Machine-learning estimates for real and hypothetical materials

* VTe2/single-layer ZrSe2: ML-r²SCAN+rVV10 with HSE06 band edges (remark: this method failed a lab check) electron injection barrier 0.2 eV
* Ti3C2Cl2/single-layer WSSe (Se side down): ML-r²SCAN+rVV10 with HSE06 band edges (remark: this method failed a lab check) electron injection barrier 1.3 eV
* 1T-TaS2/single-layer SnS2: ML-r²SCAN+rVV10 with HSE06 band edges (remark: this method failed a lab check) electron injection barrier 0.4 eV
* monolayer HfSe2 on Mg(10-10): ML-r²SCAN+rVV10 with HSE06 band edges (remark: this method failed a lab check) electron injection barrier 0.2 eV